Surrogate-model predictions

bixbyite In2O3 (Ia-3), aluminum on the indium site next to a Na_In substitution
functional: surrogate HSE06
remark: shallow levels aren't counted
+1/0 thermodynamic level (from VBM): 0.62 eV

bulk 2H-MoS2, Si_S-H_i complex
functional: surrogate HSE06
remark: shallow levels aren't counted
thermodynamic charge transition level (0/-1) from the valence band: 0.49 eV

Sc2O3 (Ia-3), migration of interstitial Sb, bixbyite, charge -1
functional: ML-r2SCAN
migration barrier: 1.22 eV

HfZrO4 (Pc), C on O's site next to W on Zr's site, an ordered alloy
functional: ML-predicted HSE06
remark: shallow levels aren't counted
transition level above valence band (-1/-2): 4.81 eV

monoclinic Ga2O3, complex of nitrogen substituting for oxygen and an oxygen interstitial
functional: surrogate HSE06
defect-pair binding energy for N_O(0) + O_i(0) → N_O–O_i(0): 0.65 eV

WSe2, interstitial B atoms [+1], bulk 2H
functional: surrogate r2SCAN
migration energy: 1.04 eV

C (Fd-3m), single F atom replacing C in the first coordination shell of Ge on the C sublattice
functional: estimated HSE06
binding energy (attraction positive) for F_C(+1) + Ge_C(0) → F_C–Ge_C(+1): 2.31 eV

alpha-quartz SiO2, complex of C substituting for Si and Sr substituting for Si at nearest-neighbour separation
functional: ML-estimated HSE06
binding energy, neutral complex from neutral partners: 1.93 eV